These calculated values have been blurred a little, so none is exact

[approximate HSE06] bixbyite In2O3 (Ia-3), Mo on In's site next to a vacancy of In (remark: the host may rearrange around Mo_In–v_In(+3)): transition level below conduction band (+3/0) = 1.24 eV
[approximate HSE06] 4H-SiC, defect pair of substitutional vanadium on the Si site and substitutional P on the C site (remark: at or just beyond a band edge in HSE06): transition level below conduction band (0/-1) = 0.14 eV